Estimates, from a fitted model

Columns: ML-estimated fundamental gap [eV]; ML-estimated ΔH_f [eV/atom]; ML-estimated thermal conductivity [W m⁻¹ K⁻¹]
FeH6ClO4 = 3.0 -1.13 3.3
Zn0.93Se0.07O = 3.2 -1.74 10
NOS2Sm3 = 2.4 -2.63 2.3
Rb2LiGd3YCl15 = 5.6 -2.52 1.0
CaAgAs0.3P0.7 = 0.67 -0.84 1.6
Cu0.15Li0.85Sb3PbS6 = 1.3 -0.46 0.68
Mn3Se2O8 = 3.8 -1.55 2.1
NaLuSe2 = 3.2 -1.87 2.9